A fitted model's guesses for real and hypothetical materials:

| formula | symmetry | method | remark | result |
|---|---|---|---|---|
| BaFeTiP3O12 | R3c | ML-r2SCAN+U shifted to the HSE06 gap | - | Abbe number 23.6 |
| a-Zr–P–Zn–O (25.5 at.% Zr, 5 at.% P, 3 at.% Zn and 66.5 at.% O) | - | ML-r2SCAN+rVV10 | a learned potential made the glass | average nearest-neighbor bond length 2.065 Å |
| Pt2NiCdO6 | Cmmm | ML-r2SCAN+U | - | elastic constant C44 36.6 GPa |
| LaIn3O3 | P3 | ML-r²SCAN | - | DOS at the Fermi level 0.112 per eV per atom |
| MgNi5C2 | Immm | ML-r²SCAN | - | −ε′/ε″ (633 nm) 0.21 |
| WGe4Ga3 | P4/mmm | ML-r²SCAN | - | reflectance (λ = 450 nm) 59.8 % |
| YLiOTe | P4/nmm | ML-r2SCAN shifted to the HSE06 gap | - | predicted absorption onset relative to the band gap 0.762 eV |
| Cr2ZnNdO6 | Pm | ML-r2SCAN+U shifted to the HSE06 gap | - | direct optical absorption onset E_onset at 1 μm⁻¹ 1.53 eV |
| InSr2 | P63/mmc | ML-PBEsol | - | DOS at the Fermi level 1.19 per eV per atom |
| Nb4Na2O11 | R-3c | ML-r²SCAN | - | α_e 3.9 |
| W3Mo3B4 | Amm2 | ML-r²SCAN | - | imaginary part of the relative permittivity at 633 nm 22.9 |
| La2YLu3S9 | Pnma | ML-r²SCAN | - | electronic polarizability 52.0 Å³ per formula unit |